Neural-network predictions for known or invented materials (not calculations):

crystal  symmetry  functional  B/G ratio
(Sb8H14N2)F2  P-1  ML-r2SCAN+rVV10  2.22
AgSiTe  Pca21  ML-r²SCAN  2.61
TlTaF6  P-31c  ML-r²SCAN  3.12
GaMgScSr  F-43m  ML-r²SCAN  1.66
Ba8Cu3Si2Sn2Ti  Cmce  ML-r²SCAN  1.85
Au7Ba10MgPd2  P6/mmm  ML-r²SCAN  2.53
Cu2ErLaSi2  P-3m1  ML-r²SCAN  1.62
OSnZn3  Imma  ML-r2SCAN+rVV10  3.56
Fe8Ni3Zn  R3m  ML-r²SCAN  2.40
As14C23Ta3Ti35  R-3m  ML-r²SCAN  1.58
ordered Hf0.5Zr1.5C  P4_332  ML-r²SCAN  1.77
LaPtIn4  Cmcm  ML-r²SCAN  2.22